Estimates from a network trained on simulations (not calculations).

ML-r2SCAN+rVV10 with HSE06 band edges run on monolayer GeSe on As(0001) (remark: this method failed a lab check) finished: n-type barrier height = 1.16 eV
ML-HSE06 run on Y3Sc(OH)12 (Pm), N on O's site (remark: further charges may be stable) finished: trap level Et − Ev (0/−) = 2.36 eV